Estimated by a model fitted to DFT

When Pm-3m NdHg(111) on Cmcm CaAg(010) is calculated with estimated r2SCAN+rVV10, the interface separation energy is 1.37 J/m2.
We ran estimated r2SCAN+rVV10 on R$\bar{3}$m uranyl fluoride (0001) on a R$\bar{3}$m cesium oxide (0001) substrate and found that its interface separation energy is 0.77 J/m2.
When Im$\bar{3}$m lithium (100) on an I$\bar{4}$2d CaGeN$_2$ (001) substrate is calculated with estimated r2SCAN+rVV10 (remark: this method failed a lab check: work of separation), the interface separation energy is 1.96 J/m2.
We ran estimated r2SCAN+rVV10 on Pnma SRO (010) on a Pm$\bar{3}$m BaMoO$_3$ (110) substrate and found that its interface separation energy is 1.45 J/m2.
When Pm-3m NdCd(110) on P6/mmm YSi2(10-10) is calculated with estimated r2SCAN+rVV10, the interface separation energy is 1.93 J/m2.
We ran estimated r2SCAN+rVV10 on Pm-3m FeNi3(100) on Fm-3m Co2MnGe(111) and found that its interface separation energy is 4.96 J/m2.
We ran estimated r2SCAN+rVV10 on Pm-3m ScPd3(111) on Pm-3m PaIr3(110) and found that its interface separation energy is 3.87 J/m2.
When R$\bar{3}$m RbSmO$_2$ (10$\bar{1}$4) on a Fddd scandium(III) sulfide (001) substrate is calculated with estimated r2SCAN+rVV10, the interface separation energy is 0.89 J/m2.
We ran estimated r2SCAN+rVV10 on P4/nmm strontium hydride bromide (001) on a F$\bar{4}$3m gallium antimonide (100) substrate and found that its interface separation energy is 0.44 J/m2.
When Pm$\bar{3}$m MgAu (110) on a P2$_1$/c SrBiO$_3$ (10$\bar{1}$) substrate is calculated with estimated r2SCAN+rVV10 (remark: this method failed a lab check: work of separation), the interface separation energy is 2.21 J/m2.
We ran estimated r2SCAN+rVV10 on Pm$\bar{3}$m ZrIr$_3$ (100) on a P4/mmm platinum manganese (101) substrate and found that its interface separation energy is 4.75 J/m2.
When R-3m RbSmO2(10-11) on Fd-3m Ge(111) is calculated with estimated r2SCAN+rVV10, the interface separation energy is 0.83 J/m2.